Surrogate-model predictions

We ran ML-HSE06 hybrid DFT on Be in an interstitial position adjacent to Cr in an interstitial position in h-boron nitride and found that its complex binding energy for Be_i× + Cr_i′ -> (Be_i–Cr_i)′ (positive = bound) is 1.17 eV.
We ran ML-predicted HSE06 hybrid DFT on N on Se's site next to interstitial vanadium (V, which isn't a vacancy) in 2H-WSe2 in P63/mmc and found that its complex binding energy for neutral defects (positive = bound) is 1.83 eV.
We ran ML-HSE06 hybrid DFT on C on O's site next to a vacancy of Sc in cubic Sc2O3 in Ia-3 and found that its complex binding energy for C_O′′ + Vac_Sc′′′ -> (C_O–Vac_Sc)′′′′′ (positive = bound) is -1.62 eV.
When Sn on Si's site next to a vacancy of Si in α-quartz SiO2 in P3221 is calculated with surrogate HSE06 hybrid DFT, the complex binding energy for neutral defects (positive = bound) is 1.53 eV.
We ran ML-HSE06 hybrid DFT on Zr incorporated on the In sublattice adjacent to the In self-interstitial in indium gallium zinc oxide in P2/m, #10 (ordered alloy structure) and found that its complex binding energy for Zr_In• + In_i• + 2 e⁻ -> (Zr_In–In_i)× (positive = bound) is -0.11 eV.
We ran estimated HSE06 hybrid DFT on Li in an interstitial position adjacent to Na in an interstitial position in elemental silicon-I and found that its complex binding energy for neutral defects (positive = bound) is 0 eV.
When Cu incorporated on the Al sublattice adjacent to P incorporated on the Al sublattice in theta-aluminum(III) oxide in C2/m, #12 is calculated with estimated HSE06 hybrid DFT, the complex binding energy for EF at the VBM (positive = bound) is -0.05 eV.
We ran surrogate HSE06 hybrid DFT on O on C's site next to S on Si's site in 3C-SiC in F-43m and found that its complex binding energy for O_C× + S_Si× -> (O_C–S_Si)× (positive = bound) is 2.5 eV.
We ran estimated HSE06 hybrid DFT on Se incorporated on the As sublattice adjacent to a Ga vacancy defect in zinc-blende gallium monoarsenide and found that its complex binding energy for Se_As• + Vac_Ga′′′ -> (Se_As–Vac_Ga)′′ (positive = bound) is 1.41 eV.
When Ta incorporated on the Hf sublattice adjacent to Mn in an interstitial position in polar orthorhombic hafnium(IV) oxide in Pca2_1, #29 is calculated with estimated HSE06 hybrid DFT, the complex binding energy for Ta_Hf′ + Mn_i′ -> (Ta_Hf–Mn_i)′′ (positive = bound) is 0.73 eV.
We ran ML-HSE06 hybrid DFT on Zn on Y's site next to interstitial H in cubic Y2O3 in Ia-3 and found that its complex binding energy for neutral defects (positive = bound) is 5.02 eV.
We ran surrogate HSE06 hybrid DFT on a substitutional Be atom adjacent to Na in an interstitial position in carbon in Fd-3m, #227 and found that its complex binding energy for Be_C′′ + Na_i• -> (Be_C–Na_i)′ (positive = bound) is 3.11 eV.
We ran surrogate HSE06 hybrid DFT on Ga incorporated on the Zn sublattice adjacent to Cu in an interstitial position in zincite (zinc monoxide) and found that its complex binding energy for Ga_Zn• + Cu_i•• -> (Ga_Zn–Cu_i)••• (positive = bound) is -1.12 eV.
When Al incorporated on the In sublattice adjacent to Mo incorporated on the In sublattice in bixbyite diindium trioxide in Ia-3, #206 is calculated with ML-estimated HSE06 hybrid DFT, the complex binding energy for Al_In× + Mo_In••• -> (Al_In–Mo_In)••• (positive = bound) is 0.2 eV.
When Be incorporated on the Ga sublattice adjacent to Zr incorporated on the Ga sublattice in α-gallium mononitride is calculated with ML-predicted HSE06 hybrid DFT, the complex binding energy for Be_Ga′ + Zr_Ga• -> (Be_Ga–Zr_Ga)× (positive = bound) is 0.6 eV.
We ran ML-estimated HSE06 hybrid DFT on Na in an interstitial position adjacent to the Zr self-interstitial in ordered Hf0.5Zr0.5O2 in Pc, #7 (ordered alloy structure) and found that its complex binding energy for Na_i• + Zr_i•••• -> (Na_i–Zr_i)••••• (positive = bound) is -0.33 eV.
When Hf on Al's site next to Ta on La's site in rhombohedral LaAlO3 in R-3c is calculated with ML-estimated HSE06 hybrid DFT, the complex binding energy for Hf_Al• + Ta_La′ -> (Hf_Al–Ta_La)× (positive = bound) is 0.58 eV.
We ran ML-estimated HSE06 hybrid DFT on Se incorporated on the O sublattice adjacent to C in an interstitial position in anatase titanium(IV) oxide in I4_1/amd, #141 and found that its complex binding energy for Se_O× + C_i•• -> (Se_O–C_i)•• (positive = bound) is 0.19 eV.
We ran ML-predicted HSE06 hybrid DFT on Ta incorporated on the Mo sublattice adjacent to Na in an interstitial position in 2H-moly disulfide in P6_3/mmc, #194 and found that its complex binding energy for Ta_Mo′ + Na_i• -> (Ta_Mo–Na_i)× (positive = bound) is 0.38 eV.
We ran ML-HSE06 hybrid DFT on Ca incorporated on the Sr sublattice adjacent to F incorporated on the O sublattice in tetragonal strontium titanium trioxide in I4/mcm, #140 and found that its complex binding energy for Ca_Sr× + F_O• -> (Ca_Sr–F_O)• (positive = bound) is -0.15 eV.
We ran surrogate HSE06 hybrid DFT on a substitutional Te atom adjacent to H in an interstitial position in diamond-cubic germanium in Fd-3m, #227 and found that its complex binding energy for neutral defects (positive = bound) is 1.82 eV.
When Ca on Zr's site next to In on Zr's site in monoclinic ZrO2 in P21/c is calculated with ML-estimated HSE06 hybrid DFT, the complex binding energy for neutral defects (positive = bound) is 0.82 eV.
We ran ML-predicted HSE06 hybrid DFT on N on As's site next to Zn on B's site in cubic BAs in F-43m and found that its complex binding energy for N_As× + Zn_B′ -> (N_As–Zn_B)′ (positive = bound) is 1.1 eV.
When La incorporated on the Ga sublattice adjacent to Na in an interstitial position in zinc-blende gallium monophosphide is calculated with surrogate HSE06 hybrid DFT, the complex binding energy for EF at the VBM (positive = bound) is 0.17 eV.
When Y incorporated on the Zr sublattice adjacent to Cr in an interstitial position in zircon (ZrSiO4) is calculated with ML-predicted HSE06 hybrid DFT, the complex binding energy for Y_Zr′ + Cr_i• -> (Y_Zr–Cr_i)× (positive = bound) is 0.64 eV.
We ran ML-estimated HSE06 hybrid DFT on I on O's site next to N on O's site in MgO in Fm-3m and found that its complex binding energy for I_O•• + N_O• -> (I_O–N_O)••• (positive = bound) is 0.93 eV.
When Si on O's site next to interstitial Mn in hexagonal La2O3 in P-3m1 is calculated with ML-HSE06 hybrid DFT, the complex binding energy for Si_O•••• + Mn_i••• -> (Si_O–Mn_i)••••••• (positive = bound) is -0.56 eV.
When Al incorporated on the In sublattice adjacent to Ga incorporated on the P sublattice in zinc-blende indium monophosphide is calculated with ML-predicted HSE06 hybrid DFT, the complex binding energy for Al_In× + Ga_P•• -> (Al_In–Ga_P)•• (positive = bound) is 0.28 eV.
We ran ML-estimated HSE06 hybrid DFT on N on O's site next to interstitial Cu in wurtzite BeO in P63mc and found that its complex binding energy for N_O× + Cu_i•• -> (N_O–Cu_i)•• (positive = bound) is 1.2 eV.
When N incorporated on the Ge sublattice adjacent to Li in an interstitial position in zinc-blende Si0.5Ge0.5 (ordered alloy structure) is calculated with surrogate HSE06 hybrid DFT, the complex binding energy for N_Ge× + Li_i• -> (N_Ge–Li_i)• (positive = bound) is 0.3 eV.
When P incorporated on the As sublattice adjacent to Sr incorporated on the Ga sublattice in CuAu-I ordered In0.5Ga0.5As (ordered alloy structure) is calculated with ML-HSE06 hybrid DFT, the complex binding energy for P_As× + Sr_Ga× -> (P_As–Sr_Ga)× (positive = bound) is 0.29 eV.
We ran surrogate HSE06 hybrid DFT on Mg incorporated on the Ce sublattice adjacent to Nb incorporated on the Ce sublattice in ceria (ceric oxide) and found that its complex binding energy for neutral defects (positive = bound) is 2.53 eV.